Rough figures, taken from calculations and perturbed at random

{"compound": "wurtzite GaN", "system": "Si on Ga's site next to a vacancy of N", "method": "approximate HSE06", "transition level for +1/0 relative to the VBM [eV]": 2.25}
{"compound": "monoclinic HfO2", "space_group": "P21/c", "system": "substitutional F on the O sublattice", "method": "approximate HSE06", "location of ε(0/-1) above the valence band edge [eV]": 5.53}
{"compound": "α-quartz SiO2", "system": "substitutional Hf on the Si site immediately neighbouring the Ga-on-Si substitution", "method": "approximate HSE06", "remark": "Ga_Si–Hf_Si(+1) has rearranged away from the named sites; Ga_Si–Hf_Si(0) has rearranged away from the named sites; the host may rearrange around Ga_Si–Hf_Si(+1)", "location of ε(+1/0) above the valence band edge [eV]": -0.24}
{"compound": "β-Ga2O3", "system": "interstitial S atom in charge state +2", "method": "approximate HSE06", "migration barrier (along [0 1 0]) [eV]": 1.01}
{"compound": "hexagonal BN", "system": "nearest-neighbour pair of N at a site normally held by B and N on the B sublattice", "method": "approximate HSE06", "thermodynamic charge transition level (+1/0) from the valence band [eV]": 2.35}
{"compound": "4H-SiC", "system": "1NN complex of the Be_Si substitutional defect with S occupying one C site", "method": "approximate HSE06", "binding energy (Fermi level at mid-gap) [eV]": 3.03}
{"compound": "monoclinic ZrO2", "space_group": "P21/c", "system": "magnesium on the zirconium site paired with magnesium at a zirconium site", "method": "approximate HSE06", "transition level above valence band (-2/-4) [eV]": 1.88}
{"compound": "wurtzite AlN", "system": "Y-on-Al substitution next to one Y atom in place of a host Al atom", "method": "approximate HSE06", "binding energy of the complex formed via Y_Al(0) + Y_Al(0) + e⁻ → Y_Al–Y_Al(-1) [eV]": 0.17}